formula & method & remark & estimated Tauc gap [eV] \\
\hline
amorphous Al-Mg-O-N (cation ratio Al:Mg = 93:7, N/(N+O) = 0.2) & ML-r²SCAN with HSE06's shift & a learned potential made the glass; this method failed a lab check & 4.65 \\
amorphous Hf-Ba-O-N (cation ratio Hf:Ba = 61:39, N/(N+O) = 0.5) & ML-r²SCAN with HSE06's shift & a learned potential made the glass; this method failed a lab check & 3.05 \\
amorphous Hf-La-Al-O-N (cation ratio Hf:La:Al = 44:43:13, N/(N+O) = 0.11) & ML-r²SCAN with HSE06's shift & a learned potential made the glass; this method failed a lab check & 4.21 \\
amorphous Fe oxynitride with 50% N & ML-r²SCAN with HSE06's shift & a learned potential made the glass; this method failed a lab check & 2.82 \\
amorphous Sb28Te43S29 & ML-r²SCAN with HSE06's shift & a learned potential made the glass; this method failed a lab check & 0.77 \\
amorphous Si60Mo18B11Ta11 oxynitride with 16% N & ML-r²SCAN with HSE06's shift & a learned potential made the glass; this method failed a lab check & 4.00 \\
amorphous Zr44Ni25Mg20Nb11 oxide & ML-r²SCAN with HSE06's shift & a learned potential made the glass; this method failed a lab check & 4.47 \\
amorphous TaSrBiO$_{x}$ (Ta:Sr:Bi = 49:29:22) & ML-r²SCAN with HSE06's shift & a learned potential made the glass; this method failed a lab check & 4.31 \\
amorphous Ge–As–Sb–Se (30 at.% Ge, 18 at.% As, 14 at.% Sb and 38 at.% Se) & ML-r²SCAN with HSE06's shift & a learned potential made the glass; this method failed a lab check & 0.78 \\
amorphous Ge–As–S (41 at.% Ge, 25 at.% As and 34 at.% S) & ML-r²SCAN with HSE06's shift & a learned potential made the glass; this method failed a lab check & 0.80 \\
amorphous In–Te (26 at.% In and 74 at.% Te) & ML-r²SCAN with HSE06's shift & a learned potential made the glass; this method failed a lab check & 0.80 \\
amorphous PbNbZrO$_{x}$ (Pb:Nb:Zr = 49:44:7) & ML-r²SCAN with HSE06's shift & a learned potential made the glass; this method failed a lab check & 3.73 \\
amorphous BaSiBO$_{x}$ (Ba:Si:B = 48:42:10) & ML-r²SCAN with HSE06's shift & a learned potential made the glass; this method failed a lab check & 5.79 \\
amorphous Zr-Al-Sc-O-N (cation ratio Zr:Al:Sc = 86:9:5, N/(N+O) = 0.22) & ML-r²SCAN with HSE06's shift & a learned potential made the glass; this method failed a lab check & 3.63 \\
amorphous Ca67Si33 oxynitride with 25% N & ML-r²SCAN with HSE06's shift & a learned potential made the glass; this method failed a lab check & 4.24 \\
amorphous Al67Ca11B12Si10 oxide & ML-r²SCAN with HSE06's shift & a learned potential made the glass; this method failed a lab check & 5.99 \\